Properties predicted by machine learning for possibly hypothetical materials.

When K3VSe4 in P212121 is calculated with ML-DFT (r2SCAN), the estimated band gap volume deformation potential is 0.54 eV. When amorphous As82B18 oxide is calculated with ML-r²SCAN+rVV10 (remark: a learned potential made the glass), the avg. bond length is 1.755 angstrom. We ran ML-r²SCAN shifted to the HSE06 gap on NaScS2O8 in I41/amd and found that its refractive index at 589 nm for light polarized along c is 1.68. When a chromium-on-copper substitution (Cr_Cu) in Cu2Al2Te3Se in C2 is calculated with ML-r²SCAN+rVV10 with HSE06 band edges (remark: further charges may be stable), the transition level ε(0/1+) measured down from the CBM is 1.59 eV. When ZrZn4 in Imma is calculated with ML-DFT (r2SCAN), the reflectance at a wavelength of 633 nm is 53.7 %. When Li2CdGeTeS3 in Cm is calculated with ML-DFT (r2SCAN), the bulk modulus is 38 GPa. When Mg3AlIr2 in Cmmm is calculated with ML-DFT (r2SCAN), the rms Fermi velocity ⟨v_F²⟩^(1/2) is 7.90 ×10⁵ m/s. When AgPa4O10 in I4/m is calculated with ML-DFT (r2SCAN), the ρ_0 × λ is 64.9 ×10⁻¹⁶ Ω m². We ran ML-hybrid DFT (HSE06) on a sulfur-on-antimony substitution (S_Sb) in RbSb2 in C2/m (remark: further charges may be stable) and found that its transition level ε(1-/0) measured down from the CBM is 0.55 eV. When La12NbTe8P2S4 in Pmm2 is calculated with ML-r²SCAN+rVV10, the transverse acoustic velocity is 2.38 km s⁻¹. When Mn12Mo4Os2O27 in P1 is calculated with ML-r²SCAN+U shifted to the HSE06 gap, the lowest photon energy with direct absorption coefficient α_dir ≥ 1 μm⁻¹ is 1.53 eV. When PtRhTe6 in R-3 is calculated with ML-r²SCAN+rVV10, the vib. free energy (600 K) is -211 meV per atom.